Surrogate-model predictions

CoPt(101) [P4/mmm] grown on Hf2Si(211) [I4/mcm] by ML-estimated r2SCAN+rVV10 -> work of separation 4.27 J/m²
Re(0001) on Li3PO4(110) (lithiophosphate structure) by ML-estimated r2SCAN+rVV10 (remark: this method failed a lab check: a work of adhesion's change between two substrates) -> work of separation 0.67 J/m²
Re(10-10) [P6_3/mmc] grown on BeF2(10-11) [P3_121] by ML-estimated r2SCAN+rVV10 (remark: this method failed a lab check: work of separation) -> work of separation 0.74 J/m²
YPo(100) [Fm-3m] grown on PbCl2(100) [Pnma] by ML-estimated r2SCAN+rVV10 (remark: this method failed a lab check: work of separation) -> work of separation 0.48 J/m²